Surrogate-model predictions

Compound, Functional, Remark, Work of separation [J/m²]
PaIr3 (100) on top of GaAs (110), ML-r2SCAN+rVV10, this method failed a lab check: work of separation, 3.4
PdCoO2 (01-12) on top of Pd2B (101), ML-r2SCAN+rVV10, -, 1.9
Ti3SiC2 (10-12) on top of CrO2 (100), ML-r2SCAN+rVV10, -, 3.4
MnSe (100) on top of CaZnF4 (001), ML-r2SCAN+rVV10, -, 1.1